Surrogate-model predictions

| formula | space group | system | method | result |
|---|---|---|---|---|
| Ga2O3 | C2/m | diffusing Fe interstitials in charge state 0, β-phase | surrogate r2SCAN | migration barrier 0.15 eV |
| TiO2 | - | Sb(i), q = +3, rutile | ML-HSE06 | energy barrier for diffusion (excluding formation) 1.54 eV |
| YF3 | Pnma | interstitial antimony diffusion, orthorhombic, charge -1 | ML-r2SCAN | energy barrier for diffusion (excluding formation) 0.68 eV |
| SiO2 | P3221 | vacancy-assisted Se on O sites (with V_O) with charge 0, α-quartz | ML-estimated HSE06 | rate-limiting migration barrier 5.17 eV |
| SiGe | F-43m | Ni(i), q = 0, ordered zinc-blende | ML-r2SCAN | migration barrier 0.42 eV |
| BAs | F-43m | Cd_int in the +2 charge state, zinc-blende | ML-estimated HSE06 | migration barrier 1.38 eV |
| zircon, ZrSiO4 | - | diffusing Zn interstitials [+2] | ML-estimated HSE06 | kinetic barrier to long-range diffusion 0.09 eV |
| bulk hexagonal BN | - | +2 state of interstitial Se | ML-HSE06 | rate-limiting migration barrier 0.44 eV |
| CdTe | F-43m | Cr migration by the interstitial mechanism, zinc-blende, charge +2 | surrogate HSE06 | migration barrier 0.72 eV |
| MgO | - | vacancy-mediated Re_Mg (V_Mg partner), q = -1, rock-salt | ML-r2SCAN | migration barrier 2.96 eV |
| Sc2O3 | Ia-3 | interstitial Zr atom carrying total charge +2, bixbyite | ML-r2SCAN | migration barrier 2.08 eV |
| GaAs | F-43m | Ta in interstitial configuration [+2], zinc-blende | ML-predicted r2SCAN | activation energy for migration 1.84 eV |
| ZnTe | F-43m | As_Te bound to a nearest-neighbour Te vacancy, q = -1, zinc-blende | surrogate r2SCAN | migration barrier 2.01 eV |
| rutile SnO2 | - | -1 state of Br_i | surrogate HSE06 | migration energy 0.31 eV |
| bixbyite Y2O3 | - | Co on interstitial sites in charge state 0 | estimated r2SCAN | activation energy for migration 0.67 eV |
| ZnO | P63mc | Nb_Zn–V_Zn complex carrying total charge +1, wurtzite | surrogate r2SCAN | diffusion barrier 1.78 eV |